Surrogate-model predictions for possibly hypothetical materials (not first-principles results):

Q: What does ML-DFT (r2SCAN) give for a (001) slab of tetragonal intermetallic La3RuPt2 (space group P4/mmm, #123)?
A: The WF is 3.54 eV.

Task: estimate the ML-DFT (r2SCAN) result for tetragonal intermetallic SrTaNbRu2 (space group I-4m2, #119).
Answer: B_0 127 GPa

Task: estimate the ML-RPBE result for the (110) surface of IrGa2 (space group Fm-3m).
Answer: CO adsorption energy (RPBE) -1.34 eV

Q: What does ML-hybrid DFT (HSE06) give for orthorhombic silver lead protactinium sulfide AgPb2PaS5 (space group Cmc2_1, #36)?
A: The predicted band gap is 1.86 eV.

Task: estimate the ML-DFT (r2SCAN) result for a neutral platinum-site vacancy in hexagonal intermetallic Mg2MnPt3 (space group P6_3/mmc, #194) (μ_Pt at the Pt-rich limit).
Answer: E_f 2.01 eV

Task: estimate the ML-DFT (r2SCAN) result for monoclinic FeSiAs (space group P2_1/c, #14).
Answer: plasma frequency 1.41 eV

Q: What does ML-r²SCAN on a learned potential's paths give for silver diffusing interstitially in tetragonal Ba2Ag2NiO2S2 (space group I4/mmm, #139) (ion charge: 1, path: the easiest)?
A: The E_m is 0.01 eV.

Task: estimate the ML-r²SCAN+rVV10 result for Se-Ge-Te glass (15 at.% Ge and 15 at.% Te, balance Se) (remark: a learned potential made the glass).
Answer: density ρ 4.48 g/cm^3

Task: estimate the ML-r²SCAN+rVV10 result for BAs(110) with a Pt2Si(101) overlayer (remark: this method failed a lab check).
Answer: separation work 1.76 J m-2

Task: estimate the ML-DFT (r2SCAN) result for tetragonal intermetallic NbCu3Sn2 (space group P4/mmm, #123).
Answer: predicted band gap 0.00 eV

Q: What does ML-DFT (r2SCAN) give for rhombohedral Fr6Cs2KRb3F12 (space group R3, #146)?
A: The electronic contribution to the dielectric constant from r2SCAN is 2.28.

Task: estimate the ML-HSE06 + spin-orbit coupling result for Zn0.5Cd0.5Se/In0.5Al0.1875Ga0.3125As on GaAs(001) (remark: this method failed a lab check).
Answer: conduction-band edge of In0.5Al0.1875Ga0.3125As above that of Zn0.5Cd0.5Se 0.12 eV

Q: What does ML-r²SCAN+rVV10 give for amorphous Mo94H6 at 2.414 g/cm³ (remark: a learned potential made the glass)?
A: The ΔE_f is 0.44 eV atom⁻¹.

Q: What does ML-DFT (r2SCAN) give for a (10-10) slab of trigonal scandium zirconium tantalum oxide ScZrTaO6 (space group P321, #150)?
A: The surface energy γ is 1.43 J m-2.

Q: What does ML-HSE06 + spin-orbit coupling give for the In0.3125Al0.6875As0.5625Sb0.4375–Al0.8125Ga0.1875As0.0625Sb0.9375 heterointerface, coherently strained to (001)-oriented GaSb (remark: this method failed a lab check)?
A: The valence-band edge of In0.3125Al0.6875As0.5625Sb0.4375 above that of Al0.8125Ga0.1875As0.0625Sb0.9375 is -0.16 eV.

Task: estimate the ML-r²SCAN on a learned potential's paths result for migration of the zinc vacancy in orthorhombic barium zinc oxide BaZnO2 (space group Pnma, #62) (ion charge: 2, path: the easiest).
Answer: E_m 1.74 eV

Task: estimate the ML-DFT (r2SCAN) result for a neutral silicon-site vacancy in monoclinic vanadium zinc iron silicide VZn3FeSi (space group P2/c, #13) (μ_Si at the Si-rich limit).
Answer: E_f 1.60 eV

Task: estimate the ML-DFT (r2SCAN) result for the a-Al2O3/crystalline Hf3ZrC4 interface, with 4.5 interfacial O atoms per nm² (remark: a learned potential made the glass).
Answer: ideal work of separation with unrelaxed surfaces 2.74 J m-2

Task: estimate the ML-hybrid DFT (HSE06) result for an oxygen atom occupying a phosphorus lattice site in hexagonal strontium calcium phosphide SrCaP2 (space group P-62m, #189) (remark: further charges may be stable).
Answer: trap level E_t − E_v (+/0) 0.15 eV

Q: What does ML-r²SCAN+rVV10 with HSE06 band edges give for a rhombohedral Ga2O3(01-12)/Ba2ZrO4(001) stack?
A: The valence-band edge of Ga2O3 above that of Ba2ZrO4 is -0.22 eV.

Q: What does ML-r²SCAN+U give for a (211) slab of cubic thallium magnesium cobalt fluoride Tl2MgCoF6 (space group Fm-3m, #225)?
A: The ionisation energy is 6.06 eV.

Task: estimate the ML-DFT (LDA) result for a (110) slab of orthorhombic gold silicide AuSi (space group Cmcm, #63).
Answer: surface energy γ 0.78 J m-2

Q: What does ML-r²SCAN and PBEsol+U give for monoclinic Ba3Ge2Se2 (space group P2/c, #13)?
A: The low-frequency dielectric constant is 15.3.

Q: What does ML-DFT (r2SCAN) give for a pair of Y_B and B_Y antisite defects in monoclinic YBO3 (space group P2_1/c, #14) (charge: 0)?
A: The formation energy of a close antisite pair is 4.74 eV.